* Ba₃Ni₂Nb₂ in #71: ML-r2SCAN meta-GGA estimated bandgap 0.0 eV
* Ba₃Ga₄Zn₂ in #12: ML-r2SCAN meta-GGA plasma energy 2.7 eV
* KGeRhCl₆ in #149: ML-HSE06 hybrid DFT estimated bandgap 3.1 eV
* cubic manganese selenide (100)/cubic cobalt disilicide (110) stack: ML-r2SCAN+rVV10 (remark: this method failed a lab check) interfacial work of separation 1.4 J/m²
* antimony (0001)/BaO-terminated barium zirconate (001) interface: ML-r2SCAN+rVV10 (remark: this method failed a lab check) interfacial work of separation 0.3 J/m²
* LaMnRuP₂ in #119: ML-r2SCAN meta-GGA estimated bandgap 0.0 eV
* K₆Na₃AlSb₄ in #194, Na antisite on the Al site: ML-r2SCAN+rVV10 with HSE06 band edges (remark: further charges may be stable) donor level (+1/0) above Ev 0.3 eV
* Ruddlesden–Popper Sr₄Ti₃O₁₀: ML-r2SCAN meta-GGA formation energy from the elements -3.4 eV/atom